Machine-learning estimates for known or invented materials:

BaSr2O3 (P-3m1), strontium-site potassium, in the growth that favours it most / ML-r2SCAN with HSE06 band edges (remark: further charges may be stable) / defect formation energy at mid-gap: -0.50 eV
a-Mg–Si–O–N (21 at.% Mg, 21 at.% Si, 47.5 at.% O and 10.4 at.% N) / an ML model of a learned potential / density (d): 2.73 g cm⁻³